Estimates, from a fitted model

Slide 4: Ca1.16Tm2.84Bi3 (space group I-43d) at a glance
ML-estimated lattice constant: 7.96 Angstrom